Machine-learning estimates, not calculations

alpha-quartz silicon(IV) oxide in P3_221, Na interstitial neighboring Sc incorporated on the Si sublattice
functional: estimated hybrid DFT (HSE06)
remark: shallow levels aren't counted
transition level above valence band (+1/0): 0.67 eV

α-Al2O3 in R-3c, Mn on Al's site next to Sn on Al's site
functional: estimated hybrid DFT (HSE06)
remark: shallow levels aren't counted
transition level above valence band (-2/-3): 7.72 eV

monoclinic ordered Hf0.5Zr0.5O2 in Pc, Lu incorporated on the Hf sublattice neighboring Ga incorporated on the Hf sublattice, ordered alloy structure
functional: surrogate hybrid DFT (HSE06)
remark: shallow levels aren't counted
transition level above valence band (+2/+1): 0.45 eV

4H-SiC in P63mc, Bi on C's site next to a vacancy of C
functional: surrogate hybrid DFT (HSE06)
remark: shallow levels aren't counted
transition level above valence band (+2/+1): 1.01 eV

orthorhombic hafnium dioxide in Pca2_1, W incorporated on the Hf sublattice neighboring Si incorporated on the Hf sublattice
functional: ML-predicted hybrid DFT (HSE06)
remark: shallow levels aren't counted
transition level above valence band (+2/+1): 3.29 eV